Estimates, from a fitted model

For each compound: ML-estimated bulk modulus [GPa]; ML-estimated volume per atom [Å³]
RbP | 18.9 31.4
ZrC0.752N0.188 | 225 12.99
SiNi₂S₄ | 86 16.51
Fe₆P₇ | 177 11.94
HoNbWS₆ | 71 19.78
Ta₀.₁₄W₀.₈₆ | 293 16.07
Ta0.94Ti0.06C0.98 | 345 10.99
YNi₂O₂C | 159 11.48
Sm₁.₈₈Gd₀.₁₂O₃ | 143 15.71
SmDyO₃ | 151 14.45
Ta₂.₅₅Nb₀.₄₅Fe₀.₉S₆ | 89 17.41
InGeW | 139 17.75
Y₀.₉₉₂La₀.₀₀₈As₀.₉₅P₀.₀₅O₄ | 143 12.95
LiGaCr₂O₈ | 52 12.49
CsBe₂AlV | 38.8 20.9
LaMn0.86Ga0.14O3 | 142 12.14
K₂SI₆ | 14.0 38.8
Ho₂(GeO₃)₃ | 136 12.76
CaSe₀.₅S₀.₅ | 56 24.6
ordered P₂CdSi₀.₅Ge₀.₅ | 83 21.6
Mg₂NiPd₅Si₂ | 148 14.31
RbSrF3 | 42.7 20.1
HfO | 226 12.10
Ta₀.₉₉Nb₀.₀₁C₀.₉₉₄ (space group Fm3̄m) | 345 10.97